Estimates for ideal, clean interfaces

We ran ML-estimated r2SCAN+rVV10 on I4/mmm TiGa3(112) on C2/c YNbO4(010) (remark: this method failed a lab check: work of separation) and found that its work of separation is 1.11 J/m².